Neural-network predictions for possibly hypothetical materials (not simulated directly):

With ML-r2SCAN, we obtain for PdZr2TcBi2 in No. 107 an elastic constant (C44) of 31 GPa. Calculations on AgAu5 in No. 65 with ML-r2SCAN yield an elastic constant (C44) of 29 GPa. With ML-r2SCAN+rVV10, we obtain for BaGdCuAu3 in No. 62 an elastic constant (C44) of 23 GPa. Calculations on NdCd2Pd2 in No. 139 with ML-r2SCAN yield an elastic constant (C44) of 25 GPa. With ML-r2SCAN, we obtain for ZrNiSi2 in No. 55 an elastic constant (C44) of 109 GPa. Calculations on Ir4Ag3Si in R3 with ML-r2SCAN yield an elastic constant (C44) of 56 GPa. With ML-r2SCAN, we obtain for Rb3(B12F12)I in No. 166 an elastic constant (C44) of 9 GPa. Calculations on ordered Mg5Al0.5In0.5CrRh4 in No. 38 with ML-r2SCAN yield an elastic constant (C44) of 65 GPa. With ML-r2SCAN, we obtain for F8P in No. 139 an elastic constant (C44) of 3 GPa. With ML-r2SCAN+rVV10, we obtain for C14H14Ba2Na2Mo5 in No. 7 an elastic constant (C44) of 21 GPa. Calculations on Na4PtO2S2 in Amm2 with ML-r2SCAN yield an elastic constant (C44) of 16 GPa. Calculations on PdCd3 in No. 139 with ML-r2SCAN yield an elastic constant (C44) of 45 GPa. Calculations on Nd2FeCrO6 in No. 14 with ML-r2SCAN+U yield an elastic constant (C44) of 104 GPa. Calculations on TaNb2Co8Ni6B11 in P3m1 with ML-r2SCAN yield an elastic constant (C44) of 136 GPa. Calculations on Ba4Zn3 in No. 129 with ML-r2SCAN yield an elastic constant (C44) of 11 GPa. Calculations on BaCa5Si4P8 in Pmn21 with ML-r2SCAN yield an elastic constant (C44) of 34 GPa. With ML-r2SCAN, we obtain for Mg2Zn2Au in No. 127 an elastic constant (C44) of 37 GPa. With ML-r2SCAN, we obtain for Na4Pd7Ga6 in No. 229 an elastic constant (C44) of 41 GPa. With ML-r2SCAN, we obtain for Ba6Zn2PtRh3 in No. 164 an elastic constant (C44) of 7 GPa. Calculations on Cu2AlSe3 in No. 44 with ML-r2SCAN yield an elastic constant (C44) of 32 GPa. Calculations on La2CuAl3 in No. 156 with ML-r2SCAN yield an elastic constant (C44) of 43 GPa. With ML-r2SCAN+rVV10 and r2SCAN, we obtain for ordered Zn2HgCu2SiTe3.5S2.5 in No. 42 an elastic constant (C44) of 27 GPa. Calculations on Ba12Mn5Co6Si2 in No. 88 with ML-r2SCAN yield an elastic constant (C44) of 12 GPa. Calculations on Ba8Mg2In in No. 8 with ML-r2SCAN yield an elastic constant (C44) of 7 GPa. Calculations on Y2Rh5Zn2Sb in No. 127 with ML-r2SCAN yield an elastic constant (C44) of 65 GPa. Calculations on Y2ZnMo3Pd8 in No. 140 with ML-r2SCAN yield an elastic constant (C44) of 62 GPa. With ML-r2SCAN, we obtain for Mg3BiInO6 in No. 23 an elastic constant (C44) of 65 GPa. Calculations on ordered Ag2GeSb0.25P1.75 in No. 122 with ML-r2SCAN yield an elastic constant (C44) of 32 GPa. With ML-r2SCAN, we obtain for NiRh5 in No. 12 an elastic constant (C44) of 166 GPa. Calculations on CsPaSc2As2Te2 in No. 166 with ML-r2SCAN yield an elastic constant (C44) of 37 GPa. Calculations on PdMoCuZr in No. 216 with ML-r2SCAN yield an elastic constant (C44) of 72 GPa. With ML-r2SCAN, we obtain for Nb4Ni4MoP3Pd2 in No. 125 an elastic constant (C44) of 103 GPa.